- monoclinic GaMg₂Te₄ (gallium magnesium telluride) [C2/m]: ML-r2SCAN+rVV10 intraband plasma frequency 2.87 eV